Values estimated by a neural network for known or invented materials:

We ran ML-r²SCAN+rVV10 on the (100) surface of Cd3Ga2Si2P4S4 (P-4) (from the bulk band edges) and found that its ionization potential is 6.11 eV.
We ran ML-r²SCAN+rVV10 with HSE06 band edges on Ca3WO6 (010) on top of Tm2O2S (0001) (remark: 4f levels left out) and found that its valence-band offset (Ca3WO6 minus Tm2O2S) is -1.61 eV.